## melt-quenched amorphous Si25.4Mg14.9O47.8N11.9
ML-HSE results
remark: a learned potential made the glass
predicted band gap including tail states: 4.5 eV

## La2O2Se(01-11) (P-3m1) on top of CdCN2(01-12) (R-3m)
ML-r2SCAN+rVV10 with HSE06 band edges results
valence band lineup (La2O2Se measured from CdCN2): 0.4 eV

## monolayer WSe2/Ru(10-11)
ML-r2SCAN+rVV10 with HSE06 band edges results
remark: this method failed a lab check
n-SBH: 0.9 eV

## NaBaEu2(CO3)4F in P6_3/mmc
ML-r2SCAN+U and HSE06 results
static dielectric constant κ: 10